Surrogate-model predictions

When P6₃/mmc InGaO₃ (0001)/I4₁/amd TbPO₄ (110) is calculated with ML-r2SCAN+rVV10, the interface separation energy is 0.92 J/m^2. When Pb (001) on polar orthorhombic hafnia-type ZrO₂ (210) is calculated with ML-r2SCAN+rVV10 (remark: this method failed a lab check: a work of adhesion's change between two substrates), the work of interfacial separation per unit area is 0.54 J/m^2. We ran ML-r2SCAN+rVV10 on R-3m As(0001) on R-3m RbLuS2(0001) (remark: this method failed a lab check: work of separation) and found that its interface separation energy is 0.29 J/m^2. We ran ML-r2SCAN+rVV10 on Cc Cu2SnS3(010) on Fd-3m Ge(110) and found that its interface separation energy is 1.81 J/m^2. When Pm-3m NbRh₃ (100)/R-3 Pd₂₀Te₇ (01-12) is calculated with ML-r2SCAN+rVV10, the interface separation energy is 4 J/m^2. We ran ML-r2SCAN+rVV10 on Pm-3m Pd₃Sn (111)/Fm-3m DyH₂ (111) and found that its interface separation energy is 2.28 J/m^2. We ran ML-r2SCAN+rVV10 on Pm-3m FeRh (110)/P6₃/mmc Ho (10-11) and found that its interface separation energy is 3.27 J/m^2. We ran ML-r2SCAN+rVV10 on I4/mmm Ca₄As₂O (001)/Fm-3m CrN (100) and found that its interface separation energy is 1.11 J/m^2.